ML-r2SCAN+rVV10 shifted to the HSE06 gap predicts that Rb2Mg3S4 (space group #72) has a long-wavelength index of refraction of 1.93.
ML-r2SCAN+rVV10 gives α-CdP2 (110) covered by monoclinic tantalum pentoxide (111) a shortest interfacial contact distance of 2.23 Å.
ML-r2SCAN+U shifted to the HSE06 gap predicts that MoGe2O6 (space group #15) has a predicted offset of the absorption onset above the band gap of 0.156 eV.
ML-r²SCAN gives Ca3La5Y10Al9 (space group #194) a ρλ along the worst axis of 60 ×10⁻¹⁶ Ω m².